Estimated by a model fitted to DFT

ML-r²SCAN+rVV10 gives cubic PdCu3 (110) with a cubic AcH2 (111) overlayer a W_sep of 2.6 J/m². ML-r²SCAN+rVV10 gives cubic TmAu (111) with a monoclinic TaAs2 (10-1) overlayer a W_sep of 2.5 J/m². ML-r²SCAN+rVV10 predicts that Im-3m Fe(100) on Cmcm DyCl3(010) (remark: this method failed a lab check: work of separation) has a W_sep of 0.7 J/m². ML-r²SCAN+rVV10 gives rhombohedral MoS2 (0001) with a tetragonal FePt (001) overlayer (remark: this method failed a lab check: work of separation) a W_sep of 1.8 J/m². ML-r²SCAN+rVV10 gives Ni(001) on B-ended ZrB2(0001) (aluminium diboride structure) (remark: this method has passed no lab check, and failed one on pairs that react) a W_sep of 5.5 J/m². ML-r²SCAN+rVV10 gives α-GaF3 (10-14) with a FeSi-type PdGa (110) overlayer (remark: this method failed a lab check: work of separation) a W_sep of 0.9 J/m². ML-r²SCAN+rVV10 gives cubic OsSi (100) with a hexagonal Cr2AlC (0001) overlayer (remark: this method failed a lab check: work of separation) a W_sep of 5.3 J/m². ML-r²SCAN+rVV10 gives Y (0001) in contact with ThO2 (110) (remark: this method failed a lab check: a work of adhesion's change between two substrates) a W_sep of 1.6 J/m². ML-r²SCAN+rVV10 predicts that P4/mmm NbIr(100) on R-3m RbTmS2(10-11) (remark: this method failed a lab check: work of separation) has a W_sep of 1.5 J/m². ML-r²SCAN+rVV10 gives orthorhombic SrZrO3 (010) with a cubic YSe (100) overlayer (remark: this method failed a lab check: work of separation) a W_sep of 1.4 J/m². ML-r²SCAN+rVV10 gives tetragonal InGaAs2 (100) [zincblende (110)] with a full-Heusler Co2FeAl (111) overlayer (remark: this method failed a lab check: work of separation) a W_sep of 2.7 J/m². ML-r²SCAN+rVV10 predicts that cubic perovskite KTaO3 (110) with a fluorite-type PtIn2 (111) overlayer (remark: this method failed a lab check: work of separation) has a W_sep of 0.9 J/m². ML-r²SCAN+rVV10 predicts that cubic HoTl (110) with a tetragonal TiGa3 (112) overlayer has a W_sep of 2.2 J/m². ML-r²SCAN+rVV10 predicts that cubic Mg2Ge (110) with a cubic ThN (111) overlayer (remark: this method failed a lab check: work of separation) has a W_sep of 1.9 J/m². ML-r²SCAN+rVV10 predicts that Fm-3m Au(111) on I-42m Zr3GeO8(101) (remark: this method failed a lab check: work of separation) has a W_sep of 0.9 J/m². ML-r²SCAN+rVV10 predicts that Sc (0001) in contact with HfN (110) (remark: this method has passed no lab check, and failed one on pairs that react) has a W_sep of 3.9 J/m². ML-r²SCAN+rVV10 gives I4/m Nb5Se4(100) on P3221 SiO2(10-10) (remark: this method failed a lab check: work of separation) a W_sep of 1.1 J/m². ML-r²SCAN+rVV10 gives tetragonal TiSb2 (110) with a hexagonal Hf (10-10) overlayer a W_sep of 3.1 J/m². ML-r²SCAN+rVV10 gives low-temperature CrI3 (0001) with a rhombohedral LiPb (10-11) overlayer (remark: this method failed a lab check: work of separation) a W_sep of 0.7 J/m². ML-r²SCAN+rVV10 gives monoclinic Pt6Si5 (001) with a hexagonal Ti2InN (10-10) overlayer a W_sep of 2.3 J/m². ML-r²SCAN+rVV10 predicts that cubic BP (100) with a cubic YPt3 (100) overlayer (remark: this method failed a lab check: work of separation) has a W_sep of 4.2 J/m². ML-r²SCAN+rVV10 gives Ba (110) in contact with ReB2 (10−10) (remark: this method has passed no lab check, and failed one on pairs that react) a W_sep of 2.5 J/m². ML-r²SCAN+rVV10 predicts that tetragonal Cr5B3 (001) with a face-centered cubic Pb (100) overlayer has a W_sep of 2.6 J/m². ML-r²SCAN+rVV10 gives orthorhombic Sb2S3 (101) with an AlB2-type ThNi2 (10-10) overlayer (remark: this method failed a lab check: work of separation) a W_sep of 2.6 J/m².